At the ML-DFT-r2SCAN level, HgO in I4/mcm, No. 140 (calculated at 300 K) shows a k_L (no isotope scattering) of 4.9 W/(m K).

According to ML-r2SCAN and r2SCAN+rVV10, Ge2Np5S9Si3Te6 in P2/m, No. 10 has a total (electronic + ionic) dielectric constant of 18.2.

According to ML-r2SCAN+rVV10 with HSE06 band edges, Ga(010) on a MgCO3(10−14) substrate has a Schottky barrier to the conduction band of 2.89 eV.

According to ML-r2SCAN+rVV10, a-La0.92Ti0.08O1.54 (remark: a learned potential made the glass) has an E-modulus of 79 GPa.

According to ML-r2SCAN+rVV10 with HSE06 band edges, Li-site Ni (Ni_Li) in CdGeLi2Te4 in I-42m, No. 121 (at the chemical potential limit most favorable to the defect) (remark: further charges may be stable) has a formation energy with the Fermi level at midgap of 0.80 eV.

At the ML-HSE06 with spin–orbit coupling level, the Zn0.8125Mg0.1875S0.3125Se0.6875–GaP heterointerface (substrate: GaAs(110)) (remark: this method failed a lab check) shows a ΔE_v (Zn0.8125Mg0.1875S0.3125Se0.6875 relative to GaP) of -0.90 eV.

At the ML model of the study of adsorption in HSE06 (starting from r2SCAN's structures) level, C2ScZr2(114) surface in Immm, No. 71 shows an adsorption energy E_ads of O at the HSE06 level of -3.33 eV.

At the ML-DFT-r2SCAN level, Ag2AsCuSe4 in C2/m, No. 12 shows a formation energy of -0.06 eV atom⁻¹.

According to ML-DFT-r2SCAN, a neutral Ge monovacancy (V_Ge) in C8GeTi7 in Fm-3m, No. 225 (Ge-rich regime) has a formation energy of 2.50 eV.

At the ML-r2SCAN with HSE06 band edges level, a LuSi contact on AlGaN2(0001) (remark: this method failed a lab check) shows a Schottky barrier to the conduction band of 0.95 eV.

At the ML-r2SCAN+rVV10 level, Rh(001) on a Ta-ended Ta2N(10−11) substrate (remark: this method failed a lab check) shows an interface separation energy of 5.95 J/m^2.

According to ML-DFT-HSE06, a-Si0.57Al0.22Sr0.21O1.68 (remark: a learned potential made the glass) has a predicted band gap including tail states of 5.51 eV.

At the ML-DFT-r2SCAN level, a neutral O vacancy in AlPO4 in Ima2 (O-rich) shows a formation energy of 4.72 eV.

According to ML-DFT-r2SCAN, a-SiScOxNy (Si:Sc = 85:15, O:N = 68:32) (remark: a learned potential made the glass) has a predicted band gap including tail states of 3.22 eV.

According to ML-r2SCAN+rVV10, BiSc4Se3Te5 in P-6m2, No. 187 has a formation energy of -1.26 eV atom⁻¹.

At the ML-r2SCAN with HSE06 band edges level, a MgPd contact on AlGaN2(0001) (remark: this method failed a lab check) shows a Schottky barrier to the conduction band of 1.89 eV.